Machine-learning estimates, not calculations

## wurtzite AlN in P63mc, La on Al's site next to interstitial O
ML-predicted HSE06 hybrid DFT results
binding energy (positive if they attract) (between neutral defects): 0.65 eV

## Ge, substitutional Se dopant paired with a Ge interstitial
ML-predicted HSE06 hybrid DFT results
binding energy (positive if they attract) (Se_Ge(+2) + Ge_i(0) + 2 e⁻ → Se_Ge–Ge_i(0)): 1.09 eV

## 2H-WS2, Cu interstitial paired with a S interstitial
ML-estimated HSE06 hybrid DFT results
binding energy (positive if they attract) (Fermi level at mid-gap): 0.32 eV

## monoclinic ZrO2 in P21/c, Ba on Zr's site next to Ge on Zr's site
ML-HSE06 hybrid DFT results
binding energy (positive if they attract) (Ba_Zr(+1) + Ge_Zr(0) → Ba_Zr–Ge_Zr(+1)): 1.41 eV

## Si, Co interstitial paired with a N interstitial
ML-predicted HSE06 hybrid DFT results
binding energy (positive if they attract) (Co_i(+1) + N_i(-1) → Co_i–N_i(0)): 1.56 eV

## CuAu-I ordered In0.5Ga0.5As, Re-for-Ga substitution paired with a W-for-In substitution, compositionally ordered alloy
ML-estimated HSE06 hybrid DFT results
binding energy (positive if they attract) (Re_Ga(0) + W_In(+1) → Re_Ga–W_In(+1)): 0.24 eV

## zinc-blende GaAs in F-43m, Ta on Ga's site next to a vacancy of As
ML-estimated HSE06 hybrid DFT results
binding energy (positive if they attract) (Ta_Ga(+2) + v_As(+1) → Ta_Ga–v_As(+3)): -0.07 eV

## diamond (C), substitutional As dopant paired with a substitutional In dopant
ML-HSE06 hybrid DFT results
binding energy (positive if they attract) (As_C(+1) + In_C(+1) → As_C–In_C(+2)): -0.5 eV

## α-quartz SiO2 in #154, Li-for-Si substitution paired with a Sb-for-Si substitution
surrogate HSE06 hybrid DFT results
binding energy (positive if they attract) (Li_Si(-3) + Sb_Si(-1) → Li_Si–Sb_Si(-4)): -1.13 eV

## ZnSe, In-for-Zn substitution paired with a C interstitial
ML-predicted HSE06 hybrid DFT results
binding energy (positive if they attract) (In_Zn(+1) + C_i(+1) → In_Zn–C_i(+2)): -0.3 eV

## monoclinic Ga2O3, Al-for-Ga substitution paired with a Ta-for-Ga substitution
ML-estimated HSE06 hybrid DFT results
binding energy (positive if they attract) (Al_Ga(0) + Ta_Ga(+2) → Al_Ga–Ta_Ga(+2)): 0.03 eV

## InGaZnO4 in #10, Be-for-Ga substitution paired with a Zn interstitial, compositionally ordered alloy
ML-predicted HSE06 hybrid DFT results
binding energy (positive if they attract) (between neutral defects): 4.1 eV

## HfZrO4 in Pc, Cu on Zr's site next to a vacancy of Zr, an ordered alloy
ML-HSE06 hybrid DFT results
binding energy (positive if they attract) (Cu_Zr(-2) + v_Zr(-1) → Cu_Zr–v_Zr(-3)): 0.94 eV

## romarchite (SnO), Cd-for-Sn substitution paired with a Mo-for-Sn substitution
ML-HSE06 hybrid DFT results
binding energy (positive if they attract) (Cd_Sn(-2) + Mo_Sn(+2) → Cd_Sn–Mo_Sn(0)): 1.16 eV

## wurtzite GaN in P63mc, C on N's site next to interstitial N
surrogate HSE06 hybrid DFT results
binding energy (positive if they attract) (C_N(0) + N_i(+2) → C_N–N_i(+2)): 3.02 eV

## InP, As-for-P substitution paired with a C interstitial
surrogate HSE06 hybrid DFT results
binding energy (positive if they attract) (As_P(0) + C_i(+2) → As_P–C_i(+2)): 0.35 eV

## zinc-blende GaSb in F-43m, Ba on Ga's site next to La on Ga's site
ML-estimated HSE06 hybrid DFT results
binding energy (positive if they attract) (Ba_Ga(-1) + La_Ga(0) + h⁺ → Ba_Ga–La_Ga(0)): 0.05 eV

## rhombohedral LaAlO3, Cr interstitial paired with a La interstitial
ML-predicted HSE06 hybrid DFT results
binding energy (positive if they attract) (Cr_i(+1) + La_i(+3) → Cr_i–La_i(+4)): 0.02 eV

## monoclinic HfO2 in #14, Mo-for-Hf substitution paired with a W-for-Hf substitution
surrogate HSE06 hybrid DFT results
binding energy (positive if they attract) (Mo_Hf(+1) + W_Hf(+1) → Mo_Hf–W_Hf(+2)): -0.01 eV

## alpha-Al2O3, N-for-O substitution paired with a Na interstitial
estimated HSE06 hybrid DFT results
binding energy (positive if they attract) (N_O(-1) + Na_i(-1) → N_O–Na_i(-2)): 0.09 eV

## wurtzite BeO in #186, C-for-O substitution paired with a Be interstitial
surrogate HSE06 hybrid DFT results
binding energy (positive if they attract) (Fermi level at the valence band's top): -3.33 eV

## cubic Y2O3 in #206, C-for-O substitution paired with a C-for-O substitution
ML-HSE06 hybrid DFT results
binding energy (positive if they attract) (C_O(+2) + C_O(+4) → C_O–C_O(+6)): 1.66 eV

## 4H-SiC in P63mc, B on C's site next to interstitial N
surrogate HSE06 hybrid DFT results
binding energy (positive if they attract) (B_C(0) + N_i(+1) → B_C–N_i(+1)): 2.57 eV

## CdTe, Na-for-Cd substitution paired with a F interstitial
ML-predicted HSE06 hybrid DFT results
binding energy (positive if they attract) (between neutral defects): 0.89 eV